Within ML-r²SCAN+rVV10, Ga$_2$MnSbS$_6$ in C2/m is found to have a bulk modulus of 34.7 GPa.

Within ML-r²SCAN+rVV10, KF·4H$_2$O in P2$_1$/c is found to have a predicted band gap of 5.92 eV.